# ML estimates for possibly hypothetical materials (not simulated directly)

With ML-DD-RSH-CAM, we obtain for Au on Se's site in SrAu2Se2 [I41/amd] (remark: further charges may be stable) a transition level ε(+1/0) measured from the VBM of 0.93 eV.
Calculations on an Y monovacancy in monoclinic BiY3O6 [P2_1/c] with ML-r2SCAN with HSE06 band edges (remark: further charges may be stable) yield a transition level ε(+1/0) measured from the VBM of 0.58 eV.
With ML-PBE0, we obtain for substitutional Si on the C site in monoclinic carbon dioxide [P2_1/c] (remark: further charges may be stable) a transition level ε(+1/0) measured from the VBM of 2.31 eV.
Calculations on substitutional N on the O site in wolframite indium niobate with ML-r2SCAN with HSE06 band edges (remark: further charges may be stable) yield a transition level ε(+1/0) measured from the VBM of 1.73 eV.
With ML-HSE06, we obtain for substitutional N on the O site in monoclinic vanadium(V) oxide [Cc] (remark: further charges may be stable) a transition level ε(+1/0) measured from the VBM of 1.10 eV.
Calculations on substitutional Tb on the Nb site in monoclinic In2NbO5 [C2/c] with ML-r2SCAN with HSE06 band edges (remark: further charges may be stable; 4f levels left out) yield a transition level ε(+1/0) measured from the VBM of 0.52 eV.
With ML-HSE06, we obtain for Nb on Ti's site in TiO2 [P21/c] (remark: further charges may be stable) a transition level ε(+1/0) measured from the VBM of 3.30 eV.
Calculations on interstitial Al in CaEu2AlSiH5 [P-1] with ML-HSE06 (remark: further charges may be stable) yield a transition level ε(+1/0) measured from the VBM of 1.13 eV.
Calculations on substitutional Mo on the As site in monoclinic AuGeAs [C2] with ML-DD-RSH-CAM (remark: further charges may be stable) yield a transition level ε(+1/0) measured from the VBM of 0.08 eV.
Calculations on substitutional Pd on the O site in tetragonal PbSiO4 [I4_1/a] with ML-r2SCAN with HSE06 band edges (remark: further charges may be stable) yield a transition level ε(+1/0) measured from the VBM of 1.86 eV.
With ML-HSE06, we obtain for substitutional Co on the Cu site in tetragonal Cu2GaAlTe4 [I-4] (remark: further charges may be stable) a transition level ε(+1/0) measured from the VBM of 0.53 eV.
Calculations on Al on Sn's site in Al4SnO7 [Pmn21] with ML-HSE06 (remark: further charges may be stable) yield a transition level ε(+1/0) measured from the VBM of 3.22 eV.
Calculations on Mg on Cu's site in HoCuS2 [Pnma] with ML-r2SCAN with HSE06 band edges (remark: further charges may be stable; 4f levels left out) yield a transition level ε(+1/0) measured from the VBM of 2.61 eV.
Calculations on substitutional F on the Te site in rhombohedral HgCdTeSe [R3m] with ML-HSE06 (remark: further charges may be stable) yield a transition level ε(+1/0) measured from the VBM of 0.37 eV.
Calculations on O on P's site in BaSi7P10 [P1] with ML-r2SCAN with HSE06 band edges (remark: further charges may be stable) yield a transition level ε(+1/0) measured from the VBM of 1.31 eV.
Calculations on a Se-on-Mg antisite defect in orthorhombic MgCd3Se4 [Pmn2_1] with ML-HSE06 (remark: further charges may be stable) yield a transition level ε(+1/0) measured from the VBM of 0.60 eV.
With ML-r2SCAN+rVV10 with HSE06 band edges, we obtain for a Br monovacancy in orthorhombic barium hydroxybromide [Pnma] (remark: further charges may be stable) a transition level ε(+1/0) measured from the VBM of 4.62 eV.
Calculations on substitutional W on the Nb site in langasite-type Ca3Al3NbSi2O14 with ML-r2SCAN with HSE06 band edges (remark: further charges may be stable) yield a transition level ε(+1/0) measured from the VBM of 4.12 eV.
With ML-DD-RSH-CAM, we obtain for an O monovacancy in trigonal magnesium orthosilicate [P-3m1] (remark: further charges may be stable) a transition level ε(+1/0) measured from the VBM of 5.12 eV.
Calculations on substitutional P on the Se site in hexagonal potassium diselenide [P-62m] with ML-r2SCAN+rVV10 with HSE06 band edges (remark: further charges may be stable) yield a transition level ε(+1/0) measured from the VBM of 0.34 eV.
With ML-DD-RSH-CAM, we obtain for a Cd monovacancy in orthorhombic CdSnAsP [I2_12_12_1] (remark: further charges may be stable) a transition level ε(+1/0) measured from the VBM of 0.35 eV.
With ML-r2SCAN with HSE06 band edges, we obtain for substitutional F on the O site in orthorhombic strontium lutetium oxide [Pnma] (remark: further charges may be stable) a transition level ε(+1/0) measured from the VBM of 5.17 eV.
Calculations on an O monovacancy in orthorhombic boron trioxide [Pbcn] with ML-r2SCAN with HSE06 band edges (remark: further charges may be stable) yield a transition level ε(+1/0) measured from the VBM of 3.89 eV.
Calculations on substitutional In on the Cd site in orthorhombic AgCd2GaS4 [Pmn2_1] with ML-DD-RSH-CAM (remark: further charges may be stable) yield a transition level ε(+1/0) measured from the VBM of 2.78 eV.